Surrogate-model predictions for materials that may not exist.

ML-DFT (r2SCAN) run on BaCa2Bi2O7 (space group I4/mmm) finished: energy width ΔE of the hyperbolic window = 0.78 eV
ML-DFT (r2SCAN) run on AgCu2SnF8 (space group P-1) finished: K/G = 2.9
ML-DFT (r2SCAN) run on In3PdPt2 (space group P4/mmm) finished: C11 = 174 GPa
ML-r2SCAN and r2SCAN+rVV10 run on Nd2Cd6S9 (space group P31m) finished: highest polar longitudinal optical phonon frequency = 338 1/cm
ML-hybrid DFT (HSE06) run on BaMg2P2 (space group Fddd) finished: index of refraction = 2.6
ML-DFT (r2SCAN) run on TiMn3Co4 (space group Im-3m) finished: reflectance at 633 nm = 48 %
ML-DFT (r2SCAN) run on Ti4Sb3Se5 (space group R3) finished: reflectance at 550 nm = 45 %
ML-r2SCAN+SOC run on LaY2GaO6 (space group Cm) finished: coefficient α of the linear-in-k spin splitting in the conduction band = 0.060 eV Å
ML-DFT (r2SCAN) run on Ho16Ti8PtRh7 (space group R-3m) finished: Fermi-level density of states = 0.8 per eV per atom
ML-DFT (r2SCAN) run on Al14VNi7Ge (space group I4/mmm) finished: reflectance at 633 nm = 53 %
ML-r2SCAN+rVV10 run on C6H12O12·2H2O (space group P-1) finished: energy separation to the next conduction band = 0.1 eV
ML-DFT (r2SCAN) run on Sm3Zr4AuS11 (space group Fmm2) finished: Poisson's ratio = 0.31